Values estimated by a neural network (not simulated directly)

At the ML-r²SCAN+rVV10 level, C26H34N8NiO6S2 [P-1] shows a band gap pressure coefficient of -68 meV/GPa.

According to ML-r²SCAN+U, SrMnGeO5 [P-3m1] has a band gap pressure coefficient of 41 meV/GPa.

At the ML-r²SCAN+rVV10 level, C10H8ClTa3O2 [P-1] shows a band gap pressure coefficient of -60 meV/GPa.

According to ML-r²SCAN, MgTa2O6 [Pnma] has a band gap pressure coefficient of 20 meV/GPa.

According to ML-r²SCAN+rVV10, LuCl3 [P6_3/m] has a band gap pressure coefficient of -133 meV/GPa.

According to ML-r²SCAN, SrZrN2 [P4/nmm] has a band gap pressure coefficient of -8 meV/GPa.

According to ML-r²SCAN, Y3TaO7 [C222_1] has a band gap pressure coefficient of -1 meV/GPa.

At the ML-r²SCAN level, CaAl6Ga3BiO16 [Imma] shows a band gap pressure coefficient of 15 meV/GPa.

At the ML-r²SCAN+rVV10 level, (ClO2)BiF6 [P2/c] shows a band gap pressure coefficient of -18 meV/GPa.

At the ML-r²SCAN+U level, Fe6S7F5 [C2] shows a band gap pressure coefficient of -14 meV/GPa.

According to ML-r²SCAN+rVV10, RbY2InS4 [P-6m2] has a band gap pressure coefficient of -90 meV/GPa.

According to ML-r²SCAN+rVV10, Fr2SeCl6 [Fm-3m] has a band gap pressure coefficient of -97 meV/GPa.